{"compound": "SrTiO3(100)/monoclinic Al2O3(100) junction", "method": "ML-r2SCAN+rVV10", "remark": "this method failed a lab check", "ideal work of separation (W_sep) [J m⁻²]": 1.9}
{"compound": "Hg0.125Cd0.875S0.625Se0.375/MgTe heterojunction, (110) orientation, at the in-plane lattice constant of InP", "method": "ML-HSE06 + SOC", "remark": "this method failed a lab check", "valence-band edge of Hg0.125Cd0.875S0.625Se0.375 above that of MgTe [eV]": -0.6}
{"compound": "hexagonal Ta6WMg2", "space_group": "P-62m, hexagonal", "method": "ML-PBEsol + SOC", "ρ(300 K) [μΩ-cm]": 51}
{"compound": "Zr3Pd4Bi4", "space_group": "I-42m", "method": "ML-DFT-HSE06", "predicted bandgap energy [eV]": 0.6}
{"compound": "tetragonal Fe6CoPt2(112) slab", "space_group": "I4/mmm, tetragonal", "method": "ML-DFT-r2SCAN", "E_surf [J m⁻²]": 2.3}
{"compound": "SnO2(100)/Ge2O5(001) (P2_1) junction", "method": "ML-r2SCAN+rVV10", "remark": "this method failed a lab check", "ideal work of separation (W_sep) [J m⁻²]": 0.8}
{"compound": "non-crystalline Te0.57Sb0.31Si0.07Ga0.05", "method": "ML-DFT-HSE06", "remark": "a learned potential made the glass", "predicted electronic band gap ignoring tail states [eV]": 1.4}
{"compound": "monolayer Bi2Se3 on Tl(10-10)", "method": "ML-r2SCAN+rVV10", "work of adhesion W_adh for rigid separation [J m⁻²]": 0.5}
{"compound": "Mg(0001)/YTaO4(010) (M′-fergusonite structure)", "method": "ML-r2SCAN+rVV10 with HSE06 band edges", "n-type SBH [eV]": 0.6}
{"compound": "monoclinic ordered Zn0.5Cd0.5Te0.25Se0.75", "space_group": "C2, monoclinic", "system": "interstitial H atom, defect formation energy minimized over growth conditions", "method": "ML-r2SCAN+rVV10 with HSE06 band edges", "remark": "further charges may be stable", "defect formation energy at mid-gap [eV]": 1.7}
{"compound": "TiAlFeNiRh4", "space_group": "Fm-3m", "system": "(331) surface", "method": "ML-DFT-r2SCAN", "work function [eV]": 4.4}
{"compound": "Ho3Ga2BiSe9", "space_group": "P21/c", "method": "ML-r2SCAN+U", "elastic shear modulus [GPa]": 24}
{"compound": "triclinic W7Se22", "space_group": "P1, triclinic", "system": "temp. 300 K", "method": "ML-r2SCAN+rVV10", "isotopically pure κph [W m-1 K-1]": 4}
{"compound": "BaSi4O9", "space_group": "P321", "system": "interstitial Zn, in the growth that favours it most", "method": "ML-r2SCAN with HSE06 band edges", "remark": "further charges may be stable", "defect formation energy at mid-gap [eV]": 2.0}
{"compound": "InP/Zn0.6875Cd0.3125Se0.25Te0.75 heterojunction, (001) orientation, at the in-plane lattice constant of InP", "method": "ML-HSE06 + SOC", "remark": "this method failed a lab check", "conduction-band edge of Zn0.6875Cd0.3125Se0.25Te0.75 above that of InP [eV]": 0.6}
{"compound": "non-crystalline Si0.38Sn0.37Zn0.14In0.11O1.8", "method": "ML-r2SCAN+rVV10", "remark": "a learned potential made the glass", "formation energy per atom [eV per atom]": -2.2}
{"compound": "In0.6875Al0.0625Ga0.25As/ZnS1−xTex (x = 0.5) heterojunction, (110) orientation, at the in-plane lattice constant of InP", "method": "ML-HSE06 + SOC", "remark": "this method failed a lab check", "valence-band edge of In0.6875Al0.0625Ga0.25As above that of ZnS0.5Te0.5 [eV]": 0.5}
{"compound": "trigonal Ca3InP3", "space_group": "P-3m1, trigonal", "method": "ML-r2SCAN+rVV10", "formation energy from the elements [eV per atom]": -1.1}
{"compound": "orthorhombic Ca3Ti2O7", "space_group": "Pbcn, orthorhombic", "method": "ML-DFT-r2SCAN", "elastic shear modulus [GPa]": 83}
{"compound": "amorphous P16Sb84", "method": "ML-r2SCAN with HSE06's shift", "remark": "a learned potential made the glass; this method failed a lab check", "predicted Tauc gap [eV]": 0.3}
{"compound": "non-crystalline barium boron aluminum oxynitride (B/(Ba+B+Al) = 0.31, Al/(Ba+B+Al) = 0.15, N/(N+O) = 0.39)", "method": "ML-r2SCAN+rVV10", "remark": "a learned potential made the glass", "density ρ [g cm⁻³]": 4.6}
{"compound": "β-Co", "system": "dilute limit of Ga doping", "method": "ML-DFT-r2SCAN", "enthalpy of solution from the pure element [eV]": -0.5}
{"compound": "Ni3Tc on amorphous Al2O3 with 7 O/nm² between them", "method": "ML-DFT-r2SCAN", "remark": "a learned potential made the glass; this method failed a lab check", "effective work function (EWF) [eV]": 5.8}
{"compound": "orthorhombic SmLuO3", "space_group": "Pnma, orthorhombic", "system": "O-site vacancy, defect formation energy minimized over growth conditions", "method": "ML-r2SCAN with HSE06 band edges", "remark": "further charges may be stable", "defect formation energy at mid-gap [eV]": -0.2}